Crystal, Symmetry, Functional, Bulk modulus [GPa]
tetragonal ClNaO5TiY2, "P4/nmm, tetragonal", ML-r²SCAN+rVV10, 91
tetragonal As5C10Nb2Ta3, "I41/amd, tetragonal", ML-r²SCAN+rVV10, 194
monoclinic Ge4Ho4S9Te3, "P2, monoclinic", ML-r2SCAN, 42.4
triclinic Ag3Pu2Se15Sn9, "P-1, triclinic", ML-r²SCAN+rVV10, 41.6
triclinic AlAu8Cu5Pd, "P1, triclinic", ML-r2SCAN, 155
Mg2Zn16Ga, R3m, ML-r2SCAN, 80
trigonal Ge4InN7Pb, "P31c, trigonal", ML-r²SCAN+rVV10, 168
monoclinic C48H26S2, "C2, monoclinic", ML-r²SCAN+rVV10, 13.2